ML-r²SCAN+rVV10 gives C10H16O4 [Fmm2] a formation energy per atom of -0.3 eV atom⁻¹.

ML-r²SCAN predicts that potassium tetrafluoroindate (KInF4) [P63cm, no. 185] has a predicted band gap of 5.5 eV.